Estimated by a model fitted to DFT

crystal  symmetry  system  functional  result
bixbyite yttrium oxide  Ia-3, No. 206  Co$_{\mathrm{i}}$ migration, charge state -1  surrogate r²SCAN  migration barrier 1.14 eV
3C-silicon carbide  F-43m, No. 216  Ru$_{\mathrm{i}}$ migration, charge state +1  estimated r²SCAN  migration barrier 2.29 eV
garnet YAG  Ia-3d, No. 230  S$_{\mathrm{i}}$ migration, charge state +2  surrogate r²SCAN  migration barrier 1.24 eV
h-BN  P63/mmc  N on B's site next to interstitial Ni  ML-estimated HSE  binding energy (positive = bound) for neutral defects 2 eV